Estimates for ideal, clean interfaces

P42/mnm MoO2(100) on P21/c As2S3(010); estimated r2SCAN+rVV10 (remark: this method failed a lab check: work of separation); work of separation (WoS): 0.27 J m⁻²